Output of a DFT surrogate for possibly hypothetical materials

Task: estimate the ML-HSE06 with spin–orbit coupling result for an AlxGa1−xAs (x = 0.6875)/Al0.375Ga0.625As0.5625P0.4375 heterostructure (substrate: GaAs(001)) (remark: this method failed a lab check).
Answer: CBO (Al0.375Ga0.625As0.5625P0.4375 − Al0.6875Ga0.3125As) -0.05 eV

Task: estimate the ML-DFT-r2SCAN result for the S–Cd exchange defect in CdZnS2 in Pmn21 (charge: 0).
Answer: energy required to interchange two atoms on nearby lattice sites 4.95 eV

Task: estimate the ML-HSE06+D3 result for the neutral Te vacancy in Sr2SnTe3 in P-3m1 (Te-rich chemical potentials).
Answer: formation energy E_f 3.42 eV

Task: estimate the ML-DFT-HSE06 result for a N atom occupying a Sb lattice site in bytízite (Cu3SbSe3) (remark: further charges may be stable).
Answer: acceptor ionization energy (0/−) 0.40 eV

Task: estimate the ML-r2SCAN+rVV10 result for the (100) facet of Rb5SiSb3 in Pnma (from the bulk band edges).
Answer: valence band maximum below the vacuum level 2.34 eV

Q: What does an ML model of a dielectric-dependent hybrid with spin–orbit coupling give for a PbZrO3/KNbO3 heterostructure (substrate: La0.5Y0.5Al0.25Sc0.75O3(001)) (remark: this method failed a lab check)?
A: The CBO (KNbO3 − PbZrO3) is -1.19 eV.

Task: estimate the ML-r2SCAN+rVV10 result for monolayer BiOCl on a 1T-TaS2 electrode.
Answer: unrelaxed interfacial cleavage energy 0.23 J m-2

Q: What does ML-r2SCAN with HSE06 band edges give for Ge(001) covered by YSi (remark: this method failed a lab check)?
A: The φBn is 0.38 eV.

Q: What does ML-r2SCAN+rVV10 give for amorphous Si65Lu35 oxynitride with 36% N (remark: a learned potential made the glass)?
A: The ΔEf is -2.50 eV/atom.

Q: What does ML-DFT-HSE06 give for RbTlCaBr4 in I4mm?
A: The ε∞ is 3.03.

Q: What does ML-DFT-r2SCAN give for Mg4Ta4Ga9Ir17 in R-3m?
A: The formation enthalpy is -0.59 eV/atom.

Task: estimate the ML-DFT-r2SCAN result for NbNiIr in C2/m.
Answer: predicted E_gap 0.00 eV

Q: What does ML-HSE06 on a learned potential's paths give for Hf vacancy diffusion in Pr2PdHfO7 in Imma (ion charge: 2, path: the easiest)?
A: The diffusion energy barrier is 2.75 eV.

Task: estimate the ML-r2SCAN+rVV10 result for amorphous POxNy (O:N = 70:30) (remark: a learned potential made the glass).
Answer: ΔEf -1.84 eV/atom

Q: What does ML-DFT-HSE06 give for SrY2Ni3S4 in I-42d?
A: The predicted E_gap is 1.24 eV.

Q: What does ML-DFT-r2SCAN give for NiRh4ZnMo2 in P4/mmm?
A: The shear elastic modulus is 107 GPa.